ML estimates for real and hypothetical materials (not calculations)

We ran ML-BEEF-vdW on CdCa<sub>3</sub>N (Pm-3m) and found that its formation energy is -0.64 eV atom⁻¹.